Machine-learning estimates, not calculations

{"formula": "monoclinic ZrO2", "sg": "P21/c", "case": "Ba on Zr's site next to Sn on Zr's site", "xc": "ML-hybrid DFT (HSE06)", "remark": "shallow levels aren't counted", "(0/2-) CTL below the CBM [eV]": 3.47}